Machine-learning estimates:

* Ge4H6RuO5 (Pna21): ML-r²SCAN+U+rVV10 hole mass 4.8 m_e
* ZrAs2O7 (zirconium pyroarsenate) (C2/c): ML-r²SCAN mean electron effective mass 0.84 m_e
* La5Si3 contact to 4H-SiC(0001): ML-r²SCAN interface energy 1.51 J/m²
* AgSbSe3 (Pbca): ML-r²SCAN+rVV10 formation energy -0.12 eV/atom
* Zn3HgGe2Te7 (P-1): ML-HSE electronic permittivity 8.9
* La6Pd13Zn4 (Im-3m), neutral Zn vacancy (V_Zn), Zn-rich: ML-r²SCAN formation energy 1.62 eV
* Sr3Ca3Zn4Cu8 (P-4m2), (112) surface: ML-r²SCAN work function 2.95 eV
* Hf6Cu7Zn16 (Fm-3m): ML-r²SCAN formation energy -0.23 eV/atom
* K2Pt3S4 (P1), evaluated at temperature T = 300 K: ML-r²SCAN+rVV10 isotopically pure lattice thermal conductivity 1.61 W/(m K)
* Th2SbS6 (C2/m): ML-r²SCAN+rVV10 shear modulus 17.4 GPa
* Ca2MnFeF8 (P3112): ML-r²SCAN+U and HSE06 electronic permittivity 2.18
* C16H12Ca2 (P21/c): ML-r²SCAN+rVV10 hole mass 3.5 m_e